compound; symmetry; case; method; VBM depth below vacuum [eV]
C9H8BrN3O; P-1; (010) surface; ML-r2SCAN+rVV10; 5.5